Machine-learning estimates for real and hypothetical materials (not calculations).

ML-r2SCAN+rVV10 run on MgO(100) (Fm-3m) covered by PdGe(101) (Pnma) finished: interfacial dipole = 1.57 eV
ML-r2SCAN+rVV10 run on AgAuF4(100) (I4/mcm) covered by CsBr(110) (Pm-3m) finished: interfacial dipole = -1.36 eV